Task: estimate the ML-r2SCAN+rVV10 result for cubic TaC(100) on tetragonal Cr5B3(101).
Answer: work function difference (TaC minus Cr5B3) -1.20 eV